# ML estimates for real and hypothetical materials (not first-principles results)

ordered MgSe0.75S0.25 [Cc, no. 9] was studied in ML-r2SCAN, where its directionally averaged lattice thermal conductivity κl at 300 K for a monoisotopic composition (Peierls–Boltzmann equation, r2SCAN) equals 13.3 W m⁻¹ K⁻¹.
Within ML-r²SCAN+rVV10, AgZnInSe3 [I-42d, no. 122] (temperature: 300) is found to have a directionally averaged lattice thermal conductivity κl at 300 K for a monoisotopic composition (Peierls–Boltzmann equation, r2SCAN) of 1.15 W m⁻¹ K⁻¹.
lanthanum orthotantalate [P2_1/c, no. 14] (temperature: 300) was studied in ML-r2SCAN, where its directionally averaged lattice thermal conductivity κl at 300 K for a monoisotopic composition (Peierls–Boltzmann equation, r2SCAN) equals 2.45 W m⁻¹ K⁻¹.
Within ML-r2SCAN, LaNb3O9 [P2_1/m, no. 11] is found to have a directionally averaged lattice thermal conductivity κl at 300 K for a monoisotopic composition (Peierls–Boltzmann equation, r2SCAN) of 2.17 W m⁻¹ K⁻¹.
Within ML-r²SCAN+rVV10, SrAl2Se2S2 [Cccm, no. 66] (300 K) is found to have a κ_lat without phonon-isotope scattering of 3.00 W m⁻¹ K⁻¹.
Ba3Gd4O9 [R3] (at 300 K) was studied in ML-r2SCAN, where its κ_lat without phonon-isotope scattering equals 1.20 W m⁻¹ K⁻¹.
Within ML-r2SCAN, Cs2GeSe3 [C2/m, no. 12] (300 K) is found to have a κ_lat without phonon-isotope scattering of 0.36 W m⁻¹ K⁻¹.
Within ML-r²SCAN+U, Ca2FeIrO6 double perovskite (300 K) is found to have a κ_lat without phonon-isotope scattering of 5.4 W m⁻¹ K⁻¹.